crystal; space group; case; functional; ionization potential (IP) [eV]
As2 S3 Si3 (001); C2; from the bulk band edges; ML-hybrid DFT (HSE06); 6.29
Cu2MgSnS4; I-42m; (001) surface, from the bulk band edges; ML-hybrid DFT (HSE06); 5.58
Fe6 Ni3 O15 Te1 (0001); R32; from the bulk band edges; ML-r2SCAN+U; 6.13
H2 Se4 U1 (001); Cmce; from the bulk band edges; ML-hybrid DFT (HSE06); 6.05